Estimates from a network trained on simulations for real and hypothetical materials (not simulated directly)

When Sc2CI2 (space group P-3m1) is calculated with ML-r2SCAN+rVV10, the bulk modulus is 41.6 GPa.

When Ca$_{4}$MgAgSi$_{2}$ (space group I4/mcm, #140) is calculated with ML-r2SCAN, the bulk modulus is 44.2 GPa.

We ran ML-r2SCAN on Ti5MoAl2 (space group Amm2) and found that its bulk modulus is 130 GPa.

When Th$_{6}$GeSe$_{5}$ (space group C2/m, #12) is calculated with ML-r2SCAN, the bulk modulus is 97 GPa.

We ran ML-r2SCAN on ZrAl$_{2}$Pd (space group P4/mmm, #123) and found that its bulk modulus is 131 GPa.

When ScMoC$_{2}$ (space group P4$_{1}$, #76) is calculated with ML-r2SCAN, the bulk modulus is 239 GPa.

We ran ML-r2SCAN on AgInCr$_{4}$Se$_{8}$ (space group I4$_{1}$/a, #88) and found that its bulk modulus is 71 GPa.

We ran ML-r2SCAN on Tb$_{2}$CdGe$_{2}$ (space group P4/mbm, #127) and found that its bulk modulus is 81 GPa.

When CrRu$_{3}$Ga$_{2}$ (space group P-42$_{1}$m, #113) is calculated with ML-r2SCAN, the bulk modulus is 227 GPa.

We ran ML-r2SCAN+rVV10 on Pb(SH)Br (space group C2/m) and found that its bulk modulus is 24.1 GPa.

When YThFe$_{2}$Ir$_{2}$GeSi$_{3}$ (space group P4mm, #99) is calculated with ML-r2SCAN, the bulk modulus is 145 GPa.

When Ni$_{14}$AgPd$_{5}$Ru$_{2}$ (space group P-4m2, #115) is calculated with ML-r2SCAN, the bulk modulus is 201 GPa.

When Cd$_{8}$Si$_{9}$Se$_{21}$S$_{5}$ (space group Pmmn, #59) is calculated with ML-r2SCAN+rVV10, the bulk modulus is 27.1 GPa.

When Ni$_{2}$CoGe (space group I4/mmm, #139) is calculated with ML-r2SCAN, the bulk modulus is 203 GPa.

When ZnFe$_{2}$GeC$_{2}$O$_{4}$F$_{12}$ (space group C2/m, #12) is calculated with ML-r2SCAN+rVV10, the bulk modulus is 46.1 GPa.

We ran ML-r2SCAN on Cs$_{2}$ZrTiSb$_{2}$ (space group P1, #1) and found that its bulk modulus is 19.6 GPa.